Approximate values from a learned model (not simulated directly):

crystal, space group, system, functional, remark, result
amorphous GeSiSb (atomic ratio Ge:Si:Sb = 13:18:69), -, -, ML-r2SCAN+D3, a learned potential made the glass, predicted gap without tail states 1.09 eV
amorphous Hf30.3Pb4.5O65.2, -, -, ML-r2SCAN, a learned potential made the glass, static dielectric constant 19.9
cubic YPd3(110)/cubic ZnS(100) stack, -, -, ML-r2SCAN+rVV10 with HSE06 band edges, this method failed a lab check, electron barrier 1.69 eV
I41/amd Sn(101) on P-3m1 CaZn2As2(0001), -, -, ML-r2SCAN+rVV10 with HSE06 band edges, this method failed a lab check, electron barrier 1.01 eV
SbS2 (2L), -, -, ML-r2SCAN+rVV10, this method failed a lab check, work of separation 0.318 J/m²
La3AlS6, Cmc21, (110) facet, ML-r2SCAN, -, ionization potential 5.25 eV
Cu9Ag3Bi2Sb6, P-3, -, ML-r2SCAN+rVV10, -, plasma frequency 3.95 eV
Sc3InAl, Cmcm, -, ML-r2SCAN, -, predicted band gap 0.00 eV